ML estimates for materials that may not exist (not calculations):

PbS3 in P21/m by ML-r2SCAN+rVV10 (remark: without LO-TO splitting) -> highest zone-center phonon 670 cm-1